Formula; Method; Remark; Estimated E_Tauc [eV]
amorphous S33Ge14Se53; ML-r²SCAN with HSE06's shift; "a learned potential made the glass; this method failed a lab check"; 1.9
amorphous 68.7Al2O3–26.1HfO2–5.2Ta2O5 (mol%); ML-r²SCAN with HSE06's shift; "a learned potential made the glass; this method failed a lab check"; 5.4